Compound & Space group & Functional & Formation energy per atom [eV atom⁻¹] \\
\hline
Co3InSn5 & P6/mmm & ML-DFT (r2SCAN) & 0.13 \\
ordered MgIn2Se1.5S2.5 & Cm & ML-r²SCAN+rVV10 & -0.98 \\
Ba5F20Na5Te2 & Cmcm & ML-DFT (r2SCAN) & -3.26 \\
Ir4La5Li3Sn2 & R3 & ML-DFT (r2SCAN) & -0.68 \\
CaLa2Se4 & P2/m & ML-r²SCAN+rVV10 & -2.26 \\
Co3Cu5Ni8Pd & R3m & ML-DFT (r2SCAN) & 0.04 \\
Al9C12Cr16Li8Si3 & C2/c & ML-DFT (r2SCAN) & -0.16 \\
NdRhO3 & Pnma & ML-DFT (r2SCAN) & -2.35 \\
Ba6H22C16Br5N5 & I4/mmm & ML-hybrid DFT (HSE06) & -0.57 \\
Fe20Pt3Au2 & P2/m & ML-DFT (r2SCAN) & -0.07 \\
Pd4RuTi5 & P4/mmm & ML-DFT (r2SCAN) & -0.57 \\
MgTiNiRh & P6/mmm & ML-DFT (r2SCAN) & -0.47 \\